Properties predicted by machine learning for known or invented materials (not calculations)

When a chlorine-on-oxygen substitution in monoclinic Sr4Cu2O7 in #14 is calculated with ML-r²SCAN with HSE06 band edges (remark: further charges may be stable), the (+/0) donor level above the valence band is 1.32 eV.
We ran ML-r²SCAN on hexagonal Zr6MnIn2 in #189 and found that its plasma frequency is 2.52 eV.